ML estimates for known or invented materials (not calculations).

According to ML-r2SCAN+U shifted to the HSE06 gap, MnPtGeO₆ (Pnna) has a n∞ of 2.64.

At the ML-r2SCAN+U shifted to the HSE06 gap level, SrCr₂GeO₆ (R3) shows a n∞ of 2.02.

At the ML-r2SCAN shifted to the HSE06 gap level, Na₂TiSb₂Se₃S₃ (C2/m) shows a n∞ of 3.60.

According to ML-r2SCAN shifted to the HSE06 gap, K₂AgSb (F4̄3m) has a n∞ of 2.79.

At the ML-r2SCAN+rVV10 shifted to the HSE06 gap level, TlBaO₂Br (P2₁/m) shows a n∞ of 1.93.

According to ML-r2SCAN+rVV10 shifted to the HSE06 gap, CsSrSb₃ (C2/m) has a n∞ of 3.14.

According to ML-r2SCAN shifted to the HSE06 gap, Ra3CaTa2O9 (P-3m1) has a n∞ of 2.03.

According to ML-r2SCAN+rVV10 shifted to the HSE06 gap, K2NbTeCl5 (I4mm) has a n∞ of 2.15.

At the ML-r2SCAN shifted to the HSE06 gap level, TlIn₅TeOsS₉ (Pcca) shows a n∞ of 2.85.

According to ML-r2SCAN+rVV10 shifted to the HSE06 gap, NaTl₂InCl₄ (P2/m) has a n∞ of 2.11.

At the ML-r2SCAN+rVV10 shifted to the HSE06 gap level, C₂H₉Li₄O₄P (Cc) shows a n∞ of 1.532.

At the ML-r2SCAN+rVV10 shifted to the HSE06 gap level, Rb₂CaBr₂F₂ (I4/mmm) shows a n∞ of 1.61.

According to ML-r2SCAN+rVV10 shifted to the HSE06 gap, C₁₁H₁₈Cl₃N₂NbO₂ (P1̄) has a n∞ of 1.79.

According to ML-r2SCAN+U shifted to the HSE06 gap, Mg15CoO16 (R-3m) has a n∞ of 1.70.

At the ML-r2SCAN+rVV10 shifted to the HSE06 gap level, LiScCl₄ (Pbam) shows a n∞ of 1.80.

At the ML-r2SCAN+rVV10 shifted to the HSE06 gap level, LiI (Cmcm) shows a n∞ of 1.91.

According to ML-r2SCAN+rVV10 shifted to the HSE06 gap, C₁₀H₁₂N₄O₂SZn (P1̄) has a n∞ of 1.89.

At the ML-r2SCAN+rVV10 shifted to the HSE06 gap level, K₂CeI₄Br₂ (C2/m) shows a n∞ of 2.02.

At the ML-r2SCAN shifted to the HSE06 gap level, RbLi3Ta3Ag2SbO13 (I-42m) shows a n∞ of 1.97.

At the ML-r2SCAN+rVV10 shifted to the HSE06 gap level, RbAgNpCl6 (P-31c) shows a n∞ of 1.72.

At the ML-r2SCAN shifted to the HSE06 gap level, LaY₇H₁₆S₄ (P2₁) shows a n∞ of 2.45.

According to ML-r2SCAN shifted to the HSE06 gap, ordered Rb₁.₅Na₀.₅HfS₃ (C2/m) has a n∞ of 2.25.

At the ML-r2SCAN shifted to the HSE06 gap level, Bi₂MgTiO₆ (R3) shows a n∞ of 2.34.

At the ML-r2SCAN+U shifted to the HSE06 gap level, FeSn₃Bi₂(PO₄)₆ (R3) shows a n∞ of 1.83.

According to ML-r2SCAN+U shifted to the HSE06 gap, Zn₂As₃O₈ (R3̄m) has a n∞ of 2.01.

At the ML-r2SCAN shifted to the HSE06 gap level, LaGaO₃ (P2₁/m) shows a n∞ of 1.87.

At the ML-r2SCAN+rVV10 shifted to the HSE06 gap level, SrTb2S4 (Pnma) shows a n∞ of 2.36.

According to ML-r2SCAN+rVV10 shifted to the HSE06 gap, Si₆O₂F₄ (P2₁/c) has a n∞ of 2.24.

At the ML-r2SCAN+U shifted to the HSE06 gap level, Rb2SrCo3F12 (C2/m) shows a n∞ of 1.539.

According to ML-r2SCAN+U shifted to the HSE06 gap, Zn2C3O8 (P-1) has a n∞ of 1.71.

According to ML-r2SCAN shifted to the HSE06 gap, RaZnNiF₆ (P3̄1c) has a n∞ of 1.482.

At the ML-r2SCAN shifted to the HSE06 gap level, SrPdHfS₅ (C2/c) shows a n∞ of 3.25.